Na4 S1 Se4 W1 (P4/nmm, No. 129) | ML-r²SCAN | shear modulus: 9.3 GPa
Cu8 Hg1 S16 Sc7 (Pm, No. 6) | ML-r²SCAN | shear modulus: 32.3 GPa
Al4 Hg1 P9 Sc1 (P-1, No. 2) | ML-r²SCAN | shear modulus: 42.2 GPa
Er2 Pd1 Si3 (P6/mmm, No. 191) | ML-r²SCAN | shear modulus: 72 GPa
Cr5 K1 Te8 (C2/m, No. 12) | ML-r²SCAN | shear modulus: 21.2 GPa
LuAgNi2S4 (P-1) | ML-r²SCAN | shear modulus: 29.2 GPa
Ca1 Ir1 Zn11 (C2/m, No. 12) | ML-r²SCAN | shear modulus: 40.7 GPa
CeIn8Sn7As8O48 (Pm) | ML-r²SCAN+rVV10 | shear modulus: 78 GPa